Estimates, from a fitted model

Columns: ML-estimated energy gap [eV]; ML-estimated shear modulus [GPa]; ML-estimated ε_∞; ML-estimated bulk modulus [GPa]
RbSi2 1.31 15 8 24.0
O15Sb6Se2 3.31 37 4.2 71
Mg0.5Cd1.5Nb2Co2O9 2.35 59 4.7 155
LuSBr0.31Cl0.69 3.82 19 4.3 29.9
Ba3SnBi2Se8 0.87 20 10 39.1
Ga1.94Al0.06O3 5.03 80 3.6 186
GaGeRbS4 3.36 13 4.3 21.8
HfSe4Si 1.71 22 7.4 38.0